# Estimates from a network trained on simulations for known or invented materials (not calculations)

CuCoF₃ in P2₁/m, at T = 300 K
functional: ML-r2SCAN+U
frequency below which heat is carried (50%): 53.0 cm-1

PdMg6Bi2 in P63/mcm
functional: ML-r2SCAN+rVV10
resistivity times mean free path along worst axis: 31.8 ×10⁻¹⁶ Ω m²

LuYTe₃ in C2
functional: ML-r2SCAN+rVV10
estimated least direct gap with spin-orbit coupling: 1.09 eV

Pt₅ScRh₆ in Cmmm
functional: ML-r2SCAN
resistivity times mean free path along worst axis: 9.7 ×10⁻¹⁶ Ω m²

KPdPuS₃ in P2₁/m
functional: ML-r2SCAN+rVV10
states at Fermi level with spin-orbit coupling: 0.433 per eV per atom

BiMn₆O₈ in Fm3̄m
functional: ML-r2SCAN
magnetic moment: 0.002 μB/atom

AgCuAl₂S₄ in I4̄2m
functional: ML-r2SCAN + SOC
valence spin splitting: 0.13 meV

C₁₉H₁₂F₂O₂S in P1̄
functional: ML-r2SCAN+rVV10
distance to the next valence band: 0.088 eV

Pt(111) on Al-terminated aluminium diboride-type AlB₂(0001)
functional: ML-r2SCAN+rVV10
remark: this method failed a lab check
contact angle: 5 degrees

ScNb2Pt2In3 in Amm2
functional: ML-r2SCAN
colour CIELAB (L*): 79.6

InMoO4 in C2/c, (11-1) surface, from the bulk band edges
functional: ML-r2SCAN+U
electron affinity: 4.82 eV

CsK3Cd2Ge2 in Pm
functional: ML-r2SCAN
formation energy with spin-orbit coupling: -0.22 eV/atom

CsAuSiS3 in C2/m
functional: ML-r2SCAN
volume: 29.8 Å³/atom

Y3Pt2P4 in C2/m
functional: ML-r2SCAN
reflectance (650 nm): 45.0 %

CdZn₃Te₄ in P2/c
functional: ML-r2SCAN+rVV10
density: 5.78 g/cm³

LaGd₇Co₈Sn₄ in Cmce
functional: ML-r2SCAN
size of the spin polarisation at Fermi level: 21.7 %

AgHg2GaS4 in I-42m, Sc on Hg's site, in the growth that favours it most
functional: ML-r2SCAN with HSE06 band edges
remark: further charges may be stable
formation energy with Fermi level at valence band top (charge -1): 3.16 eV

La₂CuGe in P2₁/m
functional: ML-r2SCAN
interband ε2 (5 eV): 7.87

MoMnFeAl in F4̄3m
functional: ML-r2SCAN
volume: 13.3 Å³/atom

Si₆Ge₆IrOs₁₁ in P4/mmm
functional: ML-r2SCAN
permittivity at 633 nm (ε2): 11.1

CsTl₅O₈ in C2/m
functional: ML-HSE06
estimated band gap with spin-orbit coupling: 1.25 eV

Zr₅MnZn₄ in P4mm
functional: ML-r2SCAN
states at the Fermi level: 0.509 per eV per atom

Ca₂FeGa in P4/mmm
functional: ML-r2SCAN
states at Fermi level: 0.67 per eV per atom

Pt(111) on anti-CdI2-type Ta₂C(0001)
functional: ML-r2SCAN+rVV10
remark: this method failed a lab check
contact angle: 0 degrees